Estimates, from a fitted model

# ML-estimated fundamental band gap [eV]; ML-estimated thermal conductivity λ [W/mK]; ML-estimated static dielectric constant
In8S6.4Te8.6 is 1.23 0.87 22
Zn0.92Hg0.08Se is 2.10 3.50 10
Cs3Nb2S11As is 2.01 0.77 9
ScTl0.9Ba0.1Se2 is 1.05 1.01 27
Al0.12Ga0.38In0.5P0.95As0.05 is 1.99 7.2 12
Tl6SeO6 (No. 148) is 2.38 0.65 18
Se0.06S0.94F6 is 7.94 1.38 3.2
Ag2GeHgSe4 is 0.95 0.433 15